Surrogate-model predictions

[estimated r²SCAN+rVV10] P6/mmm HfB2(0001) on Pm-3m CoAl(110): ideal work of separation = 4.7 J/m2
[estimated r²SCAN+rVV10] Pt3Si(11-1) deposited on Te2O5(10-1) (remark: this method failed a lab check: work of separation): ideal work of separation = 1.7 J/m2
[estimated r²SCAN+rVV10] LaRu2(111) deposited on AlN(0001)A (remark: this method failed a lab check: work of separation): ideal work of separation = 3.4 J/m2
[estimated r²SCAN+rVV10] Dy2O3(110) deposited on cubic CdSe(110): ideal work of separation = 0.7 J/m2
[estimated r²SCAN+rVV10] PtSn(10-10) deposited on PdSi(011): ideal work of separation = 2.3 J/m2
[estimated r²SCAN+rVV10] Cu(100) deposited on GdGaO3(100) (remark: this method failed a lab check: work of separation): ideal work of separation = 1.4 J/m2
[estimated r²SCAN+rVV10] NbAu2(10-10) deposited on AuSn4(010): ideal work of separation = 2.7 J/m2
[estimated r²SCAN+rVV10] HfSi(210) deposited on Ni3Si(100): ideal work of separation = 4.4 J/m2